Estimates, from a fitted model

# ML-estimated band gap [eV]; ML-estimated Debye temperature [kelvin]
BiSeBr$_{0.9}$Cl$_{0.1}$: 1.50 140
SnZr$_{0.8}$Ti$_{0.2}$Se$_3$: 0.86 200
Cu$_{0.9}$Cd$_{0.1}$Br$_2$: 1.65 140
EuHgMnSe$_4$ (Ama2, no. 40): 1.25 170
Na$_2$Tm$_2$Fe$_2$Mo$_3$O$_{12}$: 0.97 440
Li$_3$Dy$_2$Ta$_3$O$_{12}$: 4.60 420
Zn$_{0.94}$Ca$_{0.06}$O: 3.27 410
NbN$_2$O$_2$F$_4$: 3.80 210
CdIn$_4$Ag$_2$Se$_8$: 1.22 180
Nd$_2$W$_2$O$_7$: 0.41 410
BaZnGeS$_4$: 3.55 250
Rb$_2$TeCl$_{5.52}$H$_{0.48}$: 2.51 150
KGdS2O8: 6.72 360
Zn$_{0.5}$Mn$_{0.5}$SiAs$_2$: 1.33 300
Ag$_2$CdSnS$_4$: 1.82 200
Bi2Se2.88S0.12: 0.52 170